1. NaHfMg4GaPd10 [P3m1]: ML-r2SCAN reflectance (dip in reflectance) 50.9 %
2. trigonal BaNbO6Pt [P312]: ML-r2SCAN reflectance (dip in reflectance) 12.3 %
3. tetragonal CCoTa4 [I4_1md]: ML-r2SCAN reflectance (dip in reflectance) 49.7 %
4. rhombohedral CaCr6S8 [R-3]: ML-r2SCAN reflectance (dip in reflectance) 28.9 %
5. Mg2Sc2Sn3Ir5 [Fm-3m]: ML-r2SCAN reflectance (dip in reflectance) 41.8 %
6. Sr2Mg3Al [R-3m]: ML-r2SCAN reflectance (dip in reflectance) 51.6 %
7. trigonal La2Ni3Ti [P3m1]: ML-r2SCAN reflectance (dip in reflectance) 53.6 %
8. cubic LaPt4Ru12 [Im-3]: ML-r2SCAN reflectance (dip in reflectance) 65.8 %